Surrogate-model predictions

ML-hybrid DFT (HSE06) run on gallia (C2/m, No. 12), N_i migration, β-phase, singly negative finished: migration barrier = 1.32 eV
estimated DFT (r2SCAN) run on germanium oxide (P42/mnm, No. 136), Fe_i migration, rutile, net charge 0 finished: migration barrier = 0.35 eV